Provenance: each value below was estimated by a machine-learned model emulating the named method, and none was calculated or measured. Some random noise has been added.

With the surrogate r2SCAN+rVV10 functional, the relaxed separation energy per unit area for a layer of Ir(001) on a substrate of RuB2(110) (ruthenium diboride structure) with Cl at a coverage of 0.75 ML sandwiched between them (remark: this method has passed no lab check, and failed one on pairs that react) works out to 0.74 J/m².
The pair binding energy (energy of the isolated neutral defects minus that of the neutral pair) for an extra Cl atom between lattice sites and a single Cl interstitial in adjacent positions in the GeO2 (P42/mnm) lattice, according to surrogate HSE06, is 1.3 eV.
For the Cu_i defect next to the Au-on-Ge substitution in Ge (Fd-3m), the neutral-pair binding energy expected from surrogate HSE06 is about 1.0 eV.
In the case of Be on the Ge sublattice and the Zn_i defect side by side in SiGe (F-43m), the pair binding energy (energy of the isolated neutral defects minus that of the neutral pair) from surrogate HSE06 is 1.8 eV.
Surrogate r2SCAN predicts the segregation energy (negative when the best interface site is more stable than a site inside the semiconductor) for one Co atom in an interstitial position at the plane of contact between V5Si3 and Ge(001) (remark: an idealized interface) to be about -2.3 eV.
The surrogate HSE06 pairwise binding energy for one Pd atom in place of a host W atom and Ru occupying one W site on neighbouring sites in WS2 (P63/mmc) (remark: all defects neutral) is 0.76 eV.
Based on surrogate HSE06, the pair binding energy for the nearest-neighbour pair of an added W atom on top of the layer and an added Al atom on top of the layer in monolayer MoS2 (remark: all defects neutral) is estimated at 0.71 eV.
Using surrogate r2SCAN, we find that the relaxed separation energy per unit area for Sb(0001) in contact with TiSi2(001) (C54 structure) across an interface containing 1.2e15 N atoms per square centimetre (remark: not checked against measurements) is 0.22 J/m2.
What does surrogate r2SCAN give for the segregation energy (best interface site versus semiconductor bulk, negative values favour pile-up) of YSb (rock salt) on Si(001) with interstitial vanadium at the interface (remark: an idealized interface)? -1.58 eV.
